Approximate values from a learned model for possibly hypothetical materials (not first-principles results).

[ML-r2SCAN+rVV10] BaGeS3 in P63/mmc: formation energy = -1.18 eV/atom